Machine-learning estimates, not calculations

| crystal | theory | remark | work of separation [J/m²] |
|---|---|---|---|
| SrY2O4(100) (Pnma)/InGaO3(0001) (P63/mmc) interface | ML-r²SCAN+rVV10 | - | 2.2 |
| Ir(111) (Fm-3m)/SrNbO3(010) (Pnma) interface | ML-r²SCAN+rVV10 | - | 3.18 |
| BaMoO3(100) (Pm-3m)/ZrTe(11-20) (P-6m2) interface | ML-r²SCAN+rVV10 | - | 1.65 |
| Li(110) (Im-3m)/KTbS2(10-14) (R-3m) interface | ML-r²SCAN+rVV10 | this method failed a lab check: work of separation | 1 |
| Ni2In3(01-11) (P-3m1)/AlSb(110) (F-43m) interface | ML-r²SCAN+rVV10 | this method failed a lab check: work of separation | 1.31 |
| R-3c Ga2O3(10-11) on Fm-3m K2PdCl6(100) | ML-r²SCAN+rVV10 | - | 0.33 |
| NbSb2(001) (C2/m)/Pd7Se2(001) (P21/c) interface | ML-r²SCAN+rVV10 | - | 3.1 |
| TiGe2(111) (Fddd)/Sn(100) (I41/amd) interface | ML-r²SCAN+rVV10 | - | 1.12 |
| RuTe2(111) (Pa-3)/BN(0001) (P63/mmc) interface | ML-r²SCAN+rVV10 | - | 0.33 |
| Mo2N(001) (I41/amd)/CaBr2(100) (Pnnm) interface | ML-r²SCAN+rVV10 | this method failed a lab check: work of separation | 0.61 |
| Pm-3m PrHg(111) on F-43m CdTe(110) | ML-r²SCAN+rVV10 | this method failed a lab check: work of separation | 1.46 |
| SmRh(110) (Pm-3m)/TiAlN2(110) (P4/mmm) [rock salt (100)] interface | ML-r²SCAN+rVV10 | - | 1.96 |
| P4/mbm Nb3B2(110) on P4/mmm CuAu(001) | ML-r²SCAN+rVV10 | - | 3.99 |
| LaCuO2(01-12) (R-3m)/CuGaS2(110) (I-42d) interface | ML-r²SCAN+rVV10 | - | 0.61 |
| Os(0001) on CaSnO3(001) (orthorhombic perovskite structure) | ML-r²SCAN+rVV10 | this method failed a lab check: a work of adhesion's change between two substrates | 2.07 |
| Ir3Si(110) (I4/mcm)/Re(10-10) (P63/mmc) interface | ML-r²SCAN+rVV10 | - | 5.8 |